Estimates for ideal, clean interfaces

{"formula": "Ni(001) on top of CaF₂(110)", "xc": "ML-r2SCAN+rVV10", "remark": "this method failed a lab check: a work of adhesion's change between two substrates", "work of interfacial separation per unit area [J m⁻²]": 0.67}
{"formula": "cubic ScPt₃(100)/tetragonal AlInP₂(100) [zincblende (110)] interface", "xc": "ML-r2SCAN+rVV10", "remark": "this method failed a lab check: work of separation", "interface separation energy [J m⁻²]": 3.02}
{"formula": "hexagonal V₂AlC(0001)/CsCl-type TiTc(110) interface", "xc": "ML-r2SCAN+rVV10", "interface separation energy [J m⁻²]": 5.71}
{"formula": "Co(0001) on top of Mo₂C(110)", "xc": "ML-r2SCAN+rVV10", "remark": "this method has passed no lab check, and failed one on pairs that react", "work of interfacial separation per unit area [J m⁻²]": 3.9}
{"formula": "Fm-3m PtIn2(111) on P21 Te2O5(100)", "xc": "ML-r2SCAN+rVV10", "remark": "this method failed a lab check: work of separation", "interface separation energy [J m⁻²]": 1.91}
{"formula": "Pnnm NiSb2(010) on I4/mmm MoSi2(101)", "xc": "ML-r2SCAN+rVV10", "interface separation energy [J m⁻²]": 1.78}
{"formula": "orthorhombic ScSi(010)/face-centered cubic Au(110) interface", "xc": "ML-r2SCAN+rVV10", "interface separation energy [J m⁻²]": 3.14}
{"formula": "Cu3Au-type NbIr₃(111)/simple cubic Po(100) interface", "xc": "ML-r2SCAN+rVV10", "interface separation energy [J m⁻²]": 2.2}